At the ML-DFT (r2SCAN) level, the magnesium calcium fluoride Mg₂CaF₆ (space group Pnnm) shows a hole eff. mass of 12.2 m_0.